Machine-learning estimates for known or invented materials (not simulated directly).

[ML-r²SCAN] triclinic K₄Na₃Ga₃P₂O₂₆ (space group P1̄, triclinic): electron band mass = 19.8 mₑ
[ML-r²SCAN] triclinic BaV₂TeO₈ (space group P1, triclinic): electron band mass = 5.8 mₑ
[ML-r²SCAN] monoclinic Li₂Sr₂CaO₆ (space group C2/m, monoclinic): electron band mass = 1.01 mₑ
[ML-r²SCAN] tetragonal LaAlS₂F₂ (space group P4mm, tetragonal): electron band mass = 0.45 mₑ
[ML-r²SCAN] monoclinic NaLa(SeO₃)₂ (space group P2₁/c, monoclinic): electron band mass = 3.7 mₑ
[ML-r²SCAN] monoclinic dirubidium chromate (Rb₂CrO₄) (space group C2/m, monoclinic): electron band mass = 8.4 mₑ
[ML-HSE06 with spin-orbit coupling where it matters, over all directions] monoclinic Rb₆IBr₅ (space group C2/m, monoclinic): electron band mass = 0.37 mₑ
[ML-r²SCAN] tetragonal K₃Bi₂V₃O₁₂ (space group P4₃22, tetragonal): electron band mass = 6.2 mₑ
[ML-r2SCAN+rVV10] monoclinic SnIrCl₄F₂ (space group P2₁/c, monoclinic): electron band mass = 10.3 mₑ
[ML-r2SCAN+rVV10] C13H20O4 (space group C2): electron band mass = 7.5 mₑ
[ML-r²SCAN] SrLu2F8 (space group Ima2): electron band mass = 0.57 mₑ
[ML-r²SCAN] BaCa2Cu3Si6O18 (space group C2/c): electron band mass = 30 mₑ
[ML-r2SCAN+rVV10] monoclinic Tl₂UPuSe₄ (space group P2/m, monoclinic): electron band mass = 5.7 mₑ
[ML-r2SCAN+rVV10, without spin-orbit coupling, over all directions] monoclinic SrPb₃Te₄ (space group Cm, monoclinic): electron band mass = 0.251 mₑ
[ML-r2SCAN+rVV10] orthorhombic Ca₃In₂P₄ (space group Pnnm, orthorhombic): electron band mass = 0.31 mₑ
[ML-r²SCAN] Cs3In2As3 (space group Cmme): electron band mass = 0.260 mₑ
[ML-r2SCAN+rVV10] triclinic C₁₀H₈Cl₂Cu₂N₂ (space group P1̄, triclinic): electron band mass = 5.6 mₑ
[ML-r2SCAN+rVV10] monoclinic Cs₂Ba₃I₈ (space group C2/m, monoclinic): electron band mass = 0.61 mₑ
[ML-r2SCAN+rVV10] Mg2Ga2Se5 (space group P21/c): electron band mass = 0.230 mₑ
[ML-r²SCAN] trigonal KCuZnF₆ (space group P3̄1c, trigonal): electron band mass = 45 mₑ
[ML-r2SCAN+rVV10] orthorhombic BiAsSe₃ (space group Pnma, orthorhombic): electron band mass = 0.252 mₑ
[ML-r²SCAN] monoclinic Sn₂SbAsS₅ (space group C2/c, monoclinic): electron band mass = 0.50 mₑ
[ML-r²SCAN] triclinic Ti₅Sn₅O₁₄ (space group P1, triclinic): electron band mass = 3.1 mₑ
[ML-r²SCAN] Sr3MnTiO7 (space group Cmcm): electron band mass = 0.56 mₑ
[ML-r²SCAN] MgAu(SeO3)2 (space group I-42m): electron band mass = 7.2 mₑ
[ML-r2SCAN+rVV10] monoclinic Cs₄Te₃S₃ (space group P2₁, monoclinic): electron band mass = 0.80 mₑ
[ML-r2SCAN+rVV10] triclinic C₁₀H₉BrCuNIn (space group P1̄, triclinic): electron band mass = 5.0 mₑ
[ML-r2SCAN+rVV10] monoclinic LaAg₃P₂S₈ (space group C2/c, monoclinic): electron band mass = 1.42 mₑ
[ML-r2SCAN+rVV10] orthorhombic La₂ThS₅ (space group Pnma, orthorhombic): electron band mass = 0.79 mₑ
[ML-r²SCAN] Ga2BaF8 (space group P-3m1): electron band mass = 0.56 mₑ
[ML-r2SCAN+U] trigonal nickel(II) antimonate (NiSb₂O₆) (space group P321, trigonal): electron band mass = 0.272 mₑ
[ML-r2SCAN+rVV10] monoclinic C₃H₄CuN₃S (space group P2₁/c, monoclinic): electron band mass = 3.9 mₑ